P63/mmc Ti2AlC(0001) on Fddd InOF(100)
functional: ML-r2SCAN+rVV10
remark: this method failed a lab check
ideal work of separation (W_sep): 4.56 J m-2

R-3m HgIn(11-20) on Fm-3m Cu(111), fit 3
functional: ML-r2SCAN+rVV10
remark: this method failed a lab check
ideal work of separation (W_sep): 2.05 J m-2

Pm-3m HfIr3(111) on Fm-3m SrF2(111)
functional: ML-r2SCAN+rVV10
remark: this method failed a lab check
ideal work of separation (W_sep): 0.87 J m-2

I4/mmm Hf3Te2(001) on C2/m AlWO4(20-1)
functional: ML-r2SCAN+rVV10
remark: this method failed a lab check
ideal work of separation (W_sep): 0.39 J m-2

Fm-3m Al(100) on Pm-3m RbHgF3(100)
functional: ML-r2SCAN+rVV10
remark: this method failed a lab check
ideal work of separation (W_sep): 3.32 J m-2

R-3 MgTiO3(01-12) on I-42d CuInSe2(110)
functional: ML-r2SCAN+rVV10
remark: this method failed a lab check
ideal work of separation (W_sep): 0.62 J m-2

Pna21 ZnSiN2(120) on P2/c ScNbO4(110), coincidence cell 2
functional: ML-r2SCAN+rVV10
remark: this method failed a lab check
ideal work of separation (W_sep): 1.98 J m-2

Fm-3m Rb2S(111) on Fm-3m Au(110)
functional: ML-r2SCAN+rVV10
remark: this method failed a lab check
ideal work of separation (W_sep): 0.87 J m-2